Approximate values: calculated results with some random noise added.

Using approximate DFT-r2SCAN, we find that the pairing energy ((N_O-Zn_In)^{1+} from N_O^{2+} + Zn_In^{1-}, positive = bound) for a N_O-Zn_In pair in c-In2O3 is about 1.83 eV.
Note on a Cl_O-Y_Zr pair in monoclinic ZrO2 (P21/c): pairing energy ((Cl_O-Y_Zr)^{1-} from Cl_O^{0} + Y_Zr^{1-}, positive = bound) with approximate DFT-HSE06 is 0.09 eV.
Evaluating the pairing energy ((Sb_Si-F_i)^{0} from Sb_Si^{1+} + F_i^{1-}, positive = bound) for a Sb_Si-F_i pair in Si with approximate DFT-r2SCAN gives about 1.11 eV.
The pairing energy ((Cl_O-Vac_Zn)^{1-} from Cl_O^{1+} + Vac_Zn^{2-}, positive = bound) for Cl on O's site next to a vacancy of Zn in wurtzite ZnO (P63mc), according to approximate PBE0, is 1.88 eV.
For C on O's site next to La on Al's site in α-Al2O3 (R-3c) (remark: C_O–La_Al(+6) may not be converged; the host may rearrange around C_O–La_Al(+6); C_O(+6) may not be converged), the approximate PBE0 pairing energy ((C_O-La_Al)^{6+} from C_O^{6+} + La_Al^{0}, positive = bound) is 2.16 eV.
Our approximate DFT-r2SCAN estimate of the pairing energy ((B_N-B_N)^{1+} from B_N^{0} + B_N^{1+}, positive = bound) for a B_N-B_N pair in h-BN (P63/mmc) (remark: B_N(+1) may not be converged) is about 3.16 eV.
The approximate PBE0 number for the pairing energy ((Ca_Hf-Cu_i)^{1-} from Ca_Hf^{2-} + Cu_i^{1+}, positive = bound) of a Ca_Hf-Cu_i pair in monoclinic HfO2 (P21/c) is about 1.17 eV.
Estimated pairing energy ((Si_Sc-Si_Sc)^{2+} from Si_Sc^{1+} + Si_Sc^{1+}, positive = bound) for Si on Sc's site next to Si on Sc's site in cubic Sc2O3 (Ia-3) (approximate DFT-r2SCAN): 0.1 eV.
Q: What is the approximate DFT-HSE06 pairing energy (EF at midgap, positive = bound) for Al on Si's site next to Al on Si's site in beta-Si3N4 (P63/m)? A: about -0.8 eV.
According to approximate DFT-HSE06, the pairing energy ((La_Hf-Li_i)^{2-} from La_Hf^{1-} + Li_i^{1-}, positive = bound) for a La_Hf-Li_i pair in monoclinic HfO2 (P21/c) (remark: some electrons of La_Hf–Li_i(-2) may be the host's own; some electrons of Li_i(-1) may be the host's own) equals about -0.3 eV.
For reference, the approximate DFT-HSE06 pairing energy (EF at the CBM, positive = bound) for a Hf_Y-Vac_Y pair in C-type Y2O3 is 0.6 eV.
Note that the approximate DFT-HSE06 pairing energy (EF at midgap, positive = bound) for a C_N-Fe_Ga pair in GaN is -0.07 eV.
Estimated pairing energy (Fermi level at the host's own trapped hole's level, positive = bound) for a Ti_Ga-H_i pair in monoclinic Ga2O3 (approximate DFT-HSE06): about -0.58 eV.
Method: approximate DFT-HSE06; property: pairing energy (EF at the CBM, positive = bound); structure: a F_S-O_S pair in 2H-MoS2 (P63/mmc); value: about 0.45 eV.
Entry for a Na_Sn-H_i pair in tetragonal SnO: approximate DFT-HSE06 pairing energy (EF at midgap, positive = bound) = 0.6 eV.
When a Ga_Si-O_i pair in 4H-SiC (P63mc) is treated with approximate DFT-HSE06, the pairing energy ((Ga_Si-O_i)^{3-} from Ga_Si^{1-} + O_i^{2-}, positive = bound) is -0.69 eV.
Checked the approximate DFT-HSE06 pairing energy ((C_As-Vac_Al)^{3-} from C_As^{1-} + Vac_Al^{2-}, positive = bound) for a C_As-Vac_Al pair in AlAs (remark: C_As–v_Al can rearrange into a lower defect; v_Al can rearrange into a lower defect) and got -0.43 eV.
For a Cu_Zn-Li_i pair in ZnO, the pairing energy ((Cu_Zn-Li_i)^{1+} from Cu_Zn^{0} + Li_i^{1+}, positive = bound) expected from approximate PBE0 is about -0.13 eV.
